Compound & Space group & Theory & Remark & Result \\
\hline
Ti(10$\bar{1}$0)/NiF$_2$(100) & - & ML-r2SCAN+rVV10 with HSE06 band edges & this method failed a lab check & Schottky barrier Φ$_n$ 2.41 eV \\
orthorhombic Ag6 Cd3 Na9 P4 Sb3 & No. 61 & ML-DFT-r2SCAN & - & ε(0) 19.6 \\
Zn$_{0.5}$Cd$_{0.5}$S$_{0.375}$Se$_{0.625}$/Ge heterostructure grown on InP(001) & - & ML-HSE06 + spin-orbit coupling & this method failed a lab check & conduction band offset (Ge relative to Zn$_{0.5}$Cd$_{0.5}$S$_{0.375}$Se$_{0.625}$) -0.10 eV \\
rhombohedral Co3 Mn2 S1 Te1 & No. 166 & ML-r2SCAN, quasi-harmonic to first order & - & average linear CTE at 300 K (r2SCAN) 15.1 ppm/°C \\